Output of a DFT surrogate for possibly hypothetical materials

When a (001)-oriented surface of Ga₃Hf (I4/mmm) is calculated with ML-r2SCAN, the E_surf is 1.43 J/m^2.
When ML SnSe₂/Ru(10-10) is calculated with ML-r2SCAN+rVV10 with HSE06 band edges (remark: this method failed a lab check), the Schottky barrier to the conduction band is 0.38 eV.
When an a-Ba₀.₈Ga₀.₂O₀.₈N₀.₂/ML WSe₂ stack is calculated with ML-r2SCAN with hybrid band edges (remark: a learned potential made the glass; this method failed a lab check), the conduction-band offset (Ba₀.₈Ga₀.₂O₀.₈N₀.₂ minus WSe₂) is 1.57 eV.
When C_N in WNa₃N₃ (Cc) is calculated with ML-r2SCAN with HSE06 band edges (remark: further charges may be stable), the (-/0) charge transition level above the VBM is 1.53 eV.
When GaHg₂LiS₄ (I-42m) is calculated with ML-HSE06, the optical permittivity ε_opt is 5.82.
When Pd₄SrSb₁₂ (Im-3) is calculated with ML-r2SCAN+rVV10, the heat of formation is -0.34 eV/atom.
We ran ML-r2SCAN+U on BiMnNiP₃O₁₂ (Cc) and found that its electron effective mass is 3.5 m_e.
When V_O⁰ in La₂GeZrO₆ (P2₁/c) (O-rich conditions) is calculated with ML-r2SCAN+U, the defect formation enthalpy ΔH_f is 6.00 eV.
We ran ML-r2SCAN, quasi-harmonic to first order on Fe₂AlLaCaSi₂ (I-4m2) and found that its direction-averaged linear expansion coefficient α_L(300 K) computed with the r2SCAN functional is 11.4 ×10⁻⁶ K⁻¹.
When Be on B's site in LiBO2 (I-42d) is calculated with ML-r2SCAN with HSE06 band edges (remark: further charges may be stable), the (-/0) charge transition level above the VBM is 2.08 eV.
When Ni₂Ga₃ on ZnTe(110) is calculated with ML-r2SCAN, the energy per unit interface area is 1.17 J/m^2.
We ran ML-HSE06 on a (10-11)-oriented surface of InSr₆N₅ (P6₃/mcm) (from the bulk band edges) and found that its E_vac − E_VBM is 2.86 eV.
When a (100)-oriented surface of PtPuCaSr₂O₇ (Pbam) is calculated with ML-r2SCAN+rVV10, the E_surf is 1.36 J/m^2.
We ran ML-r2SCAN+rVV10 on AlHgCu₂TeS₃ (Cm) (remark: without LO-TO splitting) and found that its highest-frequency Γ mode without LO–TO splitting is 422 1/cm.
We ran ML-r2SCAN with HSE06 band edges on Ni₄B₃ on AlGaN₂(000-1) (remark: this method failed a lab check) and found that its Schottky barrier to the conduction band is 1.45 eV.
We ran ML-r2SCAN+rVV10 on amorphous Sb₇₁Se₂₁S₈ (remark: a learned potential made the glass) and found that its mass density is 5.69 g/cm3.